This document contains no calculations or measurements, only machine-learned estimates of what each named method would give. Some random noise has been added.

For the association energy (neutral defects, positive = bound) of the Nbᵢ–S(C) center in 4H-carborundum, ML-estimated hybrid DFT (HSE06) yields 0.75 eV.
The ML-estimated hybrid DFT (HSE06) functional places the defect binding energy (pair and separate parts all uncharged, positive means bound) for Sc occupying one Mo site next to an extra Cr atom on the monolayer in 1L MoS2 at 2.1 eV.
If you need the binding energy Eb for neutral defects (isolated defects minus complex) for Re on Sn's site next to interstitial vanadium in rutile SnO2 (P42/mnm), ML-estimated hybrid DFT (HSE06) gives 2.7 eV.
The ML-estimated hybrid DFT (HSE06) result for the E_bind (neutral defects, energy released on pairing) of interstitial H next to interstitial Ta in zinc-blende ZnS (F-43m) is 2.3 eV.
ML-estimated hybrid DFT (HSE06) puts the defect-defect binding energy for the nearest-neighbour pair of one O atom in place of a host S atom and the Bi_S substitutional defect in 1L MoS2 (remark: all defects neutral) at -0.4 eV.
